Formula, Symmetry, Case, Theory, Ionisation energy [eV]
In2SiO5, Pnnm, (110) surface, ML-r²SCAN, 7.2
Ca₂SiSe₄(110), "Ama2, orthorhombic", -, ML-r²SCAN+rVV10, 6.2
Sr2SF2, I4/mmm, (103) surface, ML-r²SCAN, 3.8
AgNbS₃(101̄0), "P3₁, trigonal", -, ML-r²SCAN, 5.9
Ir₂As₂TeS(111̄), "C2/c, monoclinic", -, ML-r²SCAN+rVV10, 5.2
Na₂LiSi₃(110), "C2/c, monoclinic", -, ML-r²SCAN, 3.1
Li₆SbAs(100), "Pca2₁, orthorhombic", -, ML-r²SCAN, 3.4
Li3Mg18Bi3Te16Se8, P-1, (11-1) surface, ML-r²SCAN+rVV10, 5.4